| Formula | Space group | Case | Functional | Remark | Formation energy with the Fermi level at midgap [eV] |
|---|---|---|---|---|---|
| orthorhombic Zr2BaO2N2 | Pbcn, No. 60 | hafnium replacing zirconium, in the growth that favours it most | ML-r2SCAN with HSE06 band edges | further charges may be stable | 0.09 |
| Sc4C3 | I-43d | interstitial Zn, in the growth that favours it most | ML-r2SCAN with HSE06 band edges | further charges may be stable | 4.23 |